Calculated results with some random noise added

## θ-Al2O3, interstitial Sb atom [+5]
approximate r2SCAN results
kinetic barrier to long-range diffusion (along [0 1 0]): 2.81 eV

## Ru (P63/mmc), B interstitial, hcp
approximate r2SCAN results
migration barrier (along [0 0 1]): 2.07 eV

## wurtzite AlN, mobile interstitial Ar in charge state 0
approximate r2SCAN results
remark: r2SCAN's barrier changed by +0.46 eV from the smaller supercell to the larger, so it may not be converged in the cell's size
diffusion barrier (within the (0 0 1) plane): 1.18 eV

## BAs, +1 state of P atom at an interstitial site, zinc-blende
approximate HSE06 results
energy barrier for diffusion (excluding formation) (in all three dimensions): 1.25 eV